Rough figures, taken from calculations and perturbed at random.

Turning to a F substitutional on C (FC) in 4H-SiC, the approximate HSE06 hybrid DFT metastable (+2/+1) double donor level below the conduction band amounts to 2.7 eV.
Turning to an Y substitutional on Ca (YCa) in cubic CaF$_2$, the approximate HSE06 hybrid DFT metastable donor ionization energy (+1/0) amounts to about 0.8 eV.
The metastable (+2/+1) double donor level below the conduction band for a pair made of a N substitutional on O and a vacancy on the O sublattice (NO–VO) in monoclinic ZrO$_2$, according to approximate HSE06 hybrid DFT, is 4.1 eV.
Estimated metastable (+4/+3) transition level below the conduction band for an oxygen divacancy (VO–VO) in rhombohedral LaAlO$_3$ (approximate HSE06 hybrid DFT): about 1.85 eV.
System: a pair made of a Sc substitutional on Hf and a Sr substitutional on Hf (ScHf–SrHf) in ferroelectric orthorhombic HfO$_2$; functional: approximate HSE06 hybrid DFT; metastable (-1/-2) double acceptor level below the conduction band: 4.41 eV.
With approximate HSE06 hybrid DFT, the metastable (+5/+4) transition level below the conduction band for N on O's site next to S on O's site in monoclinic HfO2 (P21/c) (remark: N_O–S_O(+5) may not be converged; a level of N_O–S_O may be missing) is 4.27 eV.
The approximate HSE06 hybrid DFT functional places the metastable (-1/-2) double acceptor level below the conduction band for a pair made of a Sr substitutional on Hf and a Sr substitutional on Hf (SrHf–SrHf) in monoclinic HfO$_2$ (P2$_1$/c, #14) (remark: the host may rearrange around Sr_Hf–Sr_Hf(-2)) at about 5.02 eV.
Density functional theory with approximate HSE06 hybrid DFT puts the metastable donor ionization energy (+1/0) for a pair made of a Mg substitutional on Hf and a vacancy on the O sublattice (MgHf–VO) in monoclinic HfO$_2$ at 4.7 eV.
Using approximate HSE06 hybrid DFT, we find that the metastable (-1/-2) double acceptor level below the conduction band for Mg on Zr's site next to Sr on Zr's site in monoclinic ZrO2 (P21/c) (remark: the host may rearrange around Mg_Zr–Sr_Zr(-2)) is about 3.90 eV.
Here the metastable (-1/-2) double acceptor level below the conduction band for a pair made of a Ge substitutional on La and a N substitutional on O (GeLa–NO) in hexagonal La$_2$O$_3$ (P$\bar{3}$m1, #164) (remark: the host may rearrange around Ge_La–N_O(-2)) is given by approximate HSE06 hybrid DFT as about 1.80 eV.
The approximate HSE06 hybrid DFT value of the metastable (+4/+3) transition level below the conduction band for a pair made of a N substitutional on O and a Ti substitutional on Hf (NO–TiHf) in HfZrO$_4$ (Pc, #7, an ordered alloy) is about 4.7 eV.
Property: metastable (-1/-2) double acceptor level below the conduction band; system: a vacancy on the O sublattice (VO) in wurtzite BeO; approximate HSE06 hybrid DFT value: about 1.09 eV.
Entry for P on Si's site next to a vacancy of Si in ZrSiO4 (I41/amd) (remark: P_Si–v_Si can rearrange into a lower defect): approximate HSE06 hybrid DFT metastable (-1/-2) double acceptor level below the conduction band = about 3.60 eV.
